Output of a DFT surrogate for possibly hypothetical materials:

| Compound | Method | Remark | Result |
|---|---|---|---|
| melt-quenched amorphous SiO₂-Al₂O₃-Sc₂O₃ (23 mol% Al₂O₃ and 20.9 mol% Sc₂O₃, balance SiO₂) | ML-r²SCAN | a learned potential made the glass | predicted gap with tail states 4.27 eV |
| melt-quenched amorphous Te₇₁Ge₁₉Sb₁₀ | ML-r2SCAN+D3 | a learned potential made the glass | predicted gap without tail states 0.91 eV |